Estimates, from a fitted model

For each compound: ML-estimated heat of formation [eV atom⁻¹]; ML-estimated Debye temperature [K]; ML-estimated melting point [K]; ML-estimated bulk modulus [gigapascals]; ML-estimated thermal conductivity [W/(m K)]
CdGeTe3: -0.26 166 830 31 0.64
Mn3N4: -0.13 485 1200 110 12.6
Sr$_4$Pr$_4$Ta$_2$Ti$_4$O$_{23}$: -3.48 443 2100 130 1.27
Sn$_2$Os: -0.01 280 1600 140 19.2
Ba$_2$CaCu$_3$O$_7$: -1.88 364 1500 100 2.12
ZrBr4: -1.58 127 590 11 0.93
HoCe: -0.06 142 1200 29 9.8
FeIn$_2$: 0.03 261 950 80 8.4